# Learned estimates of DFT results for materials that may not exist (not calculations)

[ML-DFT-r2SCAN] trigonal RbNpWO6 (P312): hole mass = 10 m_e
[ML-DFT-r2SCAN] tetragonal Sc2SiO5 (I4_1/amd): hole mass = 2.4 m_e
[ML-DFT-r2SCAN] trigonal BaCa10Nb9BiO36 (P-3m1): hole mass = 5 m_e
[ML-r2SCAN+U] FrGaF4 (Pbcn): hole mass = 14 m_e